Surrogate-model predictions

We ran ML-r2SCAN+rVV10 on TiSi2 (010) [Cmcm] with an orthorhombic ZrPtGe (100) overlayer and found that its work of interfacial separation is 3.55 J/m2.
When trigonal GeO2 (10-10) with an orthorhombic CrB (021) overlayer is calculated with ML-r2SCAN+rVV10 (remark: this method failed a lab check: work of separation), the work of interfacial separation is 3.92 J/m2.